At the ML-r2SCAN+rVV10 level, Fr$_2$MnPo$_2$ in Ibam, No. 72 shows a cohesive energy with SOC of 2.5 eV/atom.

According to ML-r²SCAN, Y$_9$Hf$_3$InNi$_3$Te$_2$ in R$\bar{3}$m, No. 166 has a cohesive energy with SOC of 4.7 eV/atom.

At the ML-r²SCAN level, MgRu$_2$Ga$_3$ in Cmmm, No. 65 shows a cohesive energy with SOC of 4.0 eV/atom.

According to ML-r²SCAN, Sc$_2$Pd$_5$Cu in Pbam, No. 55 has a cohesive energy with SOC of 4.9 eV/atom.

According to ML-r2SCAN+rVV10, Y$_2$CuBi$_4$ in P$\bar{4}$m2, No. 115 has a cohesive energy with SOC of 3.6 eV/atom.

According to ML-r2SCAN+rVV10, NbNi$_2$Te$_3$ in P2$_1$/m, No. 11 has a cohesive energy with SOC of 4.3 eV/atom.

According to ML-r²SCAN, Rb$_2$Bi$_2$Al$_2$O$_7$ in P$\bar{3}$m1, No. 164 has a cohesive energy with SOC of 4.6 eV/atom.

According to ML-r²SCAN, Cs$_2$LuIrO$_6$ in C2/m, No. 12 has a cohesive energy with SOC of 4.7 eV/atom.

According to ML-r²SCAN, Al$_3$Ir$_2$In$_3$ in P$\bar{6}$2m, No. 189 has a cohesive energy with SOC of 4.2 eV/atom.

At the ML-r²SCAN level, Ti4TaIn3 in I4/mmm shows a cohesive energy with SOC of 4.3 eV/atom.

According to ML-r²SCAN, Ca2SnO4 in C2/c has a cohesive energy with SOC of 5.3 eV/atom.

According to ML-r2SCAN+rVV10, S$_{10}$H$_{10}$HgI$_2$N$_4$ in P$\bar{1}$, No. 2 has a cohesive energy with SOC of 3.0 eV/atom.

According to ML-r2SCAN+rVV10, CsSrBi in P4/nmm, No. 129 has a cohesive energy with SOC of 2.5 eV/atom.

According to ML-r²SCAN, La6CoRu2Au in R3 has a cohesive energy with SOC of 4.6 eV/atom.

According to ML-r²SCAN, Pt$_3$Sn in Pmm2, No. 25 has a cohesive energy with SOC of 4.9 eV/atom.

According to ML-r2SCAN+rVV10, Sr$_2$PaS$_4$ in Pbam, No. 55 has a cohesive energy with SOC of 5.4 eV/atom.

According to ML-r2SCAN+rVV10, Ca2HBr2F in P-4m2 has a cohesive energy with SOC of 4.2 eV/atom.

At the ML-r²SCAN level, NiPd$_5$Au$_6$ in Immm, No. 71 shows a cohesive energy with SOC of 4.0 eV/atom.

According to ML-r²SCAN, BaSr$_3$Ca$_{12}$ in P4/mmm, No. 123 has a cohesive energy with SOC of 2.0 eV/atom.

At the ML-r²SCAN level, Ru$_2$Au$_8$Ga in C2/m, No. 12 shows a cohesive energy with SOC of 3.9 eV/atom.

At the ML-r2SCAN+rVV10 level, YGa$_3$Te$_4$ in R$\bar{3}$m, No. 166 shows a cohesive energy with SOC of 3.4 eV/atom.

At the ML-r²SCAN level, CsPbAsO4 in P21/m shows a cohesive energy with SOC of 3.9 eV/atom.

At the ML-r2SCAN+rVV10 level, PdAtBr2 in P-1 shows a cohesive energy with SOC of 2.4 eV/atom.

At the ML-r2SCAN+rVV10 level, Ni6SiSb in P4/mmm shows a cohesive energy with SOC of 4.7 eV/atom.